AlYCo [No. 62] by ML-r2SCAN meta-GGA => lowest Drude plasma frequency 1.67 eV
Pd3Al2 [Pnma] by ML-r²SCAN+rVV10 => lowest Drude plasma frequency 3.88 eV
Zr2Al2Ni2TePt [P-6m2] by ML-r2SCAN meta-GGA => lowest Drude plasma frequency 1.58 eV
HoHfNi2Pt2 [P3m1] by ML-r2SCAN meta-GGA => lowest Drude plasma frequency 3.28 eV